Estimated by a model fitted to DFT

ScPd$_{3}$ (111) on a NaNO$_{3}$ (0001) substrate
functional: ML-r2SCAN+rVV10
remark: this method failed a lab check: work of separation
work of separation: 0.64 J/m²

TaSb$_{2}$ (10$\bar{1}$) on a t-ZrO$_{2}$ (101) substrate
functional: ML-r2SCAN+rVV10
remark: this method failed a lab check: work of separation
work of separation: 0.41 J/m²

Al3Sc(111) on Nb-ended Nb2AlC(0001) (211 MAX structure)
functional: ML-r2SCAN+rVV10
remark: this method has passed no lab check, and failed one on pairs that react
work of separation: 3.93 J/m²

K(110) on ZrSi(210) (FeB structure)
functional: ML-r2SCAN+rVV10
remark: this method has passed no lab check, and failed one on pairs that react
work of separation: 0.9 J/m²

PbSe (110) on a ZnSnSb$_{2}$ (100) substrate
functional: ML-r2SCAN+rVV10
work of separation: 0.46 J/m²

Fm-3m Au(111) on P63/m Ba4Ta2O9(0001)
functional: ML-r2SCAN+rVV10
remark: this method failed a lab check: work of separation
work of separation: 0.51 J/m²

Pt$_{2}$B (0001) on a Ta (100) substrate
functional: ML-r2SCAN+rVV10
work of separation: 4.81 J/m²

Cu$_{2}$GeTe$_{3}$ (101) on a Nb$_{3}$Au (111) substrate
functional: ML-r2SCAN+rVV10
work of separation: 3.2 J/m²

ilmenite-type CaSnO$_{3}$ (01$\bar{1}$2) on a BP (110) substrate
functional: ML-r2SCAN+rVV10
work of separation: 1.11 J/m²

TiSe$_{2}$ (0001) on a LaOS (110) substrate
functional: ML-r2SCAN+rVV10
remark: this method failed a lab check: work of separation
work of separation: 0.54 J/m²

Re (10$\bar{1}$1) on a TmTl (111) substrate
functional: ML-r2SCAN+rVV10
work of separation: 3.12 J/m²

MoSi$_{2}$ (101) covered by Ir (111)
functional: ML-r2SCAN+rVV10
remark: this method has passed no lab check, and failed one on pairs that react
work of separation: 4.46 J/m²

ScPd$_{3}$ (111) on a Ti (10$\bar{1}$1) substrate
functional: ML-r2SCAN+rVV10
work of separation: 4.01 J/m²

B$_{6}$As (01$\bar{1}$2) on a Be$_{2}$C (111) substrate
functional: ML-r2SCAN+rVV10
work of separation: 2.03 J/m²

I-4 InPS4(100) on Fm-3m NiO(100)
functional: ML-r2SCAN+rVV10
work of separation: 0.61 J/m²

Pm-3m ScAl3(100) on Pbcn FeAl3Si2(001)
functional: ML-r2SCAN+rVV10
work of separation: 2.93 J/m²

ThO$_{2}$ (111) covered by CuAu (101)
functional: ML-r2SCAN+rVV10
remark: this method failed a lab check: a work of adhesion's change between two substrates
work of separation: 0.78 J/m²

hexagonal BN (0001) on an Ag$_{5}$SbS$_{4}$ (110) substrate
functional: ML-r2SCAN+rVV10
work of separation: 0.27 J/m²

CaWO$_{4}$ (001) covered by Y (0001)
functional: ML-r2SCAN+rVV10
remark: this method failed a lab check: a work of adhesion's change between two substrates
work of separation: 1.75 J/m²

Ta$_{2}$N (0001) on a CaAg (010) substrate
functional: ML-r2SCAN+rVV10
work of separation: 2.23 J/m²

LaZn$_{5}$ (10$\bar{1}$0) on a hexagonal La (0001) substrate
functional: ML-r2SCAN+rVV10
work of separation: 2.5 J/m²

ZrW$_{2}$ (100) on a Na (110) substrate
functional: ML-r2SCAN+rVV10
work of separation: 1.51 J/m²

SrVO$_{3}$ (110) covered by Ce (111)
functional: ML-r2SCAN+rVV10
remark: this method has passed no lab check, and failed one on pairs that react
work of separation: 2.66 J/m²

P21/m MoTe2(001) on Pm-3m ErMg(110)
functional: ML-r2SCAN+rVV10
work of separation: 1.67 J/m²